In3Mn on amorphous HfO2; ML-DFT-r2SCAN (remark: a learned potential made the glass; this method failed a lab check); gate electrode EWF: 3.98 eV
Ca3Rh on amorphous Al2O3 with 4.5 O/nm² between them; ML-DFT-r2SCAN (remark: a learned potential made the glass; this method failed a lab check); gate electrode EWF: 3.24 eV
crystalline Rh3Pt/HfO2 stack; ML-DFT-r2SCAN (remark: a learned potential made the glass; this method failed a lab check); gate electrode EWF: 5.03 eV
SbSc3/HfO2 stack; ML-DFT-r2SCAN (remark: a learned potential made the glass; this method failed a lab check); gate electrode EWF: 3.30 eV
Pd3Si on amorphous ZrO2; ML-DFT-r2SCAN (remark: a learned potential made the glass; this method failed a lab check); gate electrode EWF: 4.47 eV
Co3Ni on amorphous HfO2; ML-DFT-r2SCAN (remark: a learned potential made the glass; this method failed a lab check); gate electrode EWF: 4.29 eV
Hf3Os/ZrO2 stack; ML-DFT-r2SCAN (remark: a learned potential made the glass; this method failed a lab check); gate electrode EWF: 3.67 eV
AlSn/HfO2 stack; ML-DFT-r2SCAN (remark: a learned potential made the glass; this method failed a lab check); gate electrode EWF: 3.61 eV